Machine-learning estimates (not calculations)

* Ag6Mo2Se7O (space group #215): ML-r2SCAN+rVV10 shear modulus 7.6 GPa
* HgNi2O3 (space group #166): ML-DFT (r2SCAN) electronic permittivity by r2SCAN 7.30
* C2/c Ta2O5(100) on P21/m MoTe2(001): ML-r2SCAN+rVV10 (remark: this method failed a lab check) work of separation 0.37 J/m²
* BePt2S3 (space group #119): ML-DFT (r2SCAN) mean linear thermal expansion at 300 K 4.5 ppm/K
* La4Rh2Pd5 (space group #10), Rh and Pd on each other's sites, charge: 0: ML-DFT (r2SCAN) energy to exchange two nearby atoms 0.16 eV
* Ta4CuTe6S2 (space group I4/mmm): ML-DFT (r2SCAN) formation energy -0.55 eV per atom
* K3Gd(CO3)3 (space group #40), temperature: 300 K: ML-DFT (r2SCAN) isotopically pure lattice thermal conductivity 0.75 W/(m K)
* Pnma PbCl2(100)/P2_1/c As2Se3(010) heterostructure: ML-r2SCAN+rVV10 with HSE06 band edges valence offset (film less substrate) -2.04 eV
* Y2Mg3Sn3Te8S (space group #3): ML-r2SCAN+rVV10 shear modulus 22.1 GPa
* film of Os3Au on amorphous ZrO2, with 7 interfacial O atoms per nm²: ML-DFT (r2SCAN) (remark: a learned potential made the glass; this method failed a lab check) effective work function 5.56 eV
* defect chalcopyrite HgAl2Te4: ML-DFT (r2SCAN) electronic permittivity by r2SCAN 8.2
* In2Al5N4 (space group #160), (01-12) facet: ML-DFT (PBEsol) surface energy 1.29 J/m²
* Ti2B2N (space group #166): ML-DFT (PBEsol) phonon-limited resistivity at 300 K 10.3 μΩ cm
* InTa3O9 (space group #7): ML-DD-r2SCANH with spin-orbit coupling estimated band gap 5.02 eV
* TlB15As8P8 (space group C2): ML-r2SCAN+rVV10 formation energy -0.16 eV per atom
* Cs8Po3I14Br3Cl3F8 (space group #14): ML-DFT (r2SCAN) bulk modulus 10.2 GPa